Surrogate-model predictions

{"formula": "NbB(010) covered by Co(0001)", "xc": "ML-r2SCAN+rVV10", "remark": "this method has passed no lab check, and failed one on pairs that react", "interfacial work of separation [J m-2]": 4.4}
{"formula": "monoclinic Pt3Si(11-1)/tetragonal CuInS2(103)", "xc": "ML-r2SCAN+rVV10", "remark": "this method failed a lab check: work of separation", "interfacial work of separation [J m-2]": 1.72}
{"formula": "cubic ZrIr3(100)/Heusler Co2FeSi(111)", "xc": "ML-r2SCAN+rVV10", "interfacial work of separation [J m-2]": 5.6}
{"formula": "antiperovskite Ti3AlN(110)/CsCl-type TbZn(110)", "xc": "ML-r2SCAN+rVV10", "interfacial work of separation [J m-2]": 3.12}
{"formula": "cubic ScPd3(100)/WC-type ZrTe(10-10)", "xc": "ML-r2SCAN+rVV10", "interfacial work of separation [J m-2]": 1.86}
{"formula": "ε-Cu15Si4(110)/tetragonal Co2B(101)", "xc": "ML-r2SCAN+rVV10", "interfacial work of separation [J m-2]": 3.93}
{"formula": "I4/mcm Ta5Ge3(110) on P42/mnm IrO2(100)", "xc": "ML-r2SCAN+rVV10", "interfacial work of separation [J m-2]": 5}
{"formula": "Pm-3m Fe4N(110) on Pnma Ir2Si(010)", "xc": "ML-r2SCAN+rVV10", "interfacial work of separation [J m-2]": 4.57}